Properties predicted by machine learning for real and hypothetical materials:

We ran ML-DFT-r2SCAN on AgGaPd8 in P21/c and found that its elastic constant C33 is 226 GPa. When NdNi3Ti in P4mm is calculated with ML-DFT-r2SCAN, the elastic constant C33 is 169 GPa.